Calculated results with some random noise added

formula, space group, case, functional, remark, result
Hf1 O2, #29, "Pd_{i} migration, polar orthorhombic, q = +2", approximate r²SCAN, -, migration energy along [0 0 1] 2.06 eV
A-La2O3, -, aluminum-yttrium pair (Al_{La}–Y_{La}), approximate HSE06, -, pairing energy (positive = bound) for Al_{La}^{0} + Y_{La}^{0} -> (Al_{La}-Y_{La})^{0} -0.32 eV
bixbyite In2O3, Ia-3, Mo on In's site next to interstitial O, approximate HSE06, -, E(3+/+) - E_VBM 1.23 eV
Al2 O3, #12, "P_{i} migration, θ-phase, q = -1", approximate r²SCAN, "The lowest form's or the saddle's largest moves, in the smaller cell and then in HSE06, add up to over 0.8 Å, so HSE06's value is less sure", migration energy along [0 1 0] 0.78 eV
diamond cubic Si, Fd-3m, Al on Si's site next to a vacancy of Si, approximate HSE06, -, E(+/0) - E_VBM 0.64 eV
Al1 N1, -, calcium-zinc pair (Ca_{Al}–Zn_{Al}), approximate HSE06, -, pairing energy (positive = bound) for Ca_{Al}^{0} + Zn_{Al}^{0} -> (Ca_{Al}-Zn_{Al})^{0} 0.39 eV
m-ZrO2, -, chlorine-scandium pair (Cl_{O}–Sc_{Zr}), approximate HSE06, -, E(0/-) - E_VBM 5.57 eV
O3 Y2, #206, "As_{i} migration, bixbyite, q = +3", approximate r²SCAN, -, energy barrier for three-dimensional migration 2.02 eV
alpha-SnO, -, fluorine-vacancy pair (F_{O}–V_{O}), approximate HSE06, -, pairing energy (positive = bound) for neutral defects -0.05 eV
4H-SiC, -, arsenic-carbon pair (As_{Si}–C_{Si}), approximate HSE06, -, pairing energy (positive = bound) for neutral defects 0.33 eV
BN, F-43m, O on N's site next to a vacancy of B, approximate HSE06, -, E(0/-) - E_VBM 2.34 eV
ordered Hf0.5Zr0.5O2, #7, "strontium-strontium pair (Sr_{Hf}–Sr_{Hf}), atomically ordered alloy", approximate HSE06, Sr_Hf–Sr_Hf(-4) can rearrange into a lower defect, "pairing energy (positive = bound) for n-type limit, EF = Ec -0.67 eV"
N2 O1 Si2, #36, "Cu_{i} migration, orthorhombic, q = 0, unpaired electrons: 1", approximate r²SCAN, -, migration energy along [0 0 1] 0.08 eV
Y3Al5O12, Ia-3d, "Sb migration by the interstitial mechanism, garnet, charge +5", approximate r²SCAN, "In r2SCAN a form with the displaced host atom further from the guest, or the host further rearranged, lies up to 0.6 eV below the lowest compact form", energy barrier for three-dimensional migration 2.62 eV
sphalerite (ZnS), -, sulfur divacancy (V_{S}–V_{S}), approximate HSE06, -, E_CBM - E(4+/2+) 2.99 eV
CaF2, Fm-3m, La on Ca's site next to O on F's site, approximate HSE06, -, pairing energy (positive = bound) for La_{Ca}^{+} + O_{F}^{-} -> (La_{Ca}-O_{F})^{0} 1.24 eV
monoclinic Ga2O3, -, lithium-nitrogen pair (Li_{Ga}–N_{O}), approximate HSE06, -, pairing energy (positive = bound) for Li_{Ga}^{0} + N_{O}^{+} -> (Li_{Ga}-N_{O})^{+} 2.67 eV
alpha-quartz GeO2, -, aluminum-vacancy pair (Al_{Ge}–V_{O}), approximate HSE06, -, pairing energy (positive = bound) for Al_{Ge}^{-} + V_{O}^{2+} -> (Al_{Ge}-V_{O})^{+} 1.3 eV
c-BAs, -, beryllium-vacancy pair (Be_{B}–V_{As}), approximate HSE06, Be_B–v_As(-1) can rearrange into a lower defect; Be_B–v_As can rearrange into a lower defect, E(0/-) - E_VBM 1.06 eV
Cu2O, Pn-3m, N on O's site next to N on O's site, approximate HSE06, -, "pairing energy (positive = bound) for n-type limit, EF = Ec -0.44 eV"
quartz (SiO2), #154, sulfur-vacancy pair (S_{O}–V_{Si}), approximate HSE06, S_O(+2) may not be converged; the host may rearrange around S_O(+2), pairing energy (positive = bound) for S_{O}^{2+} + V_{Si}^{0} -> (S_{O}-V_{Si})^{2+} 12.86 eV
cubic diamond (C), -, beryllium-vacancy complex (Be_{C}–V_{C}), approximate HSE06, Be_C–v_C(-3) may not be converged, E(2-/3-) - E_VBM 4.96 eV
Ga1 Sb1, -, gallium antisite on the antimony site (Ga_{Sb}), approximate HSE06, Ga_Sb(-1) may not be converged, E_CBM - E(-/2-) 1.31 eV
zinc-blende GaAs, F-43m, N on As's site next to O on As's site, approximate HSE06, the host may rearrange around N_As–O_As(-1); the host may rearrange around O_As(-1), "pairing energy (positive = bound) for n-type limit, EF = Ec 0.14 eV"
beta-Si3N4, -, boron-vacancy pair (B_{Si}–V_{N}), approximate HSE06, B_Si–v_N(-2) has rearranged away from the named sites, pairing energy (positive = bound) for B_{Si}^{-} + V_{N}^{-} -> (B_{Si}-V_{N})^{2-} -0.87 eV
rutile SnO2, P42/mnm, Al on Sn's site next to In on Sn's site, approximate HSE06, -, pairing energy (positive = bound) for neutral defects 0.64 eV
Te1 Zn1, -, nitrogen-vacancy pair (N_{Te}–V_{Zn}), approximate HSE06, N_Te–v_Zn can rearrange into a lower defect, E_CBM - E(2-/3-) 0.63 eV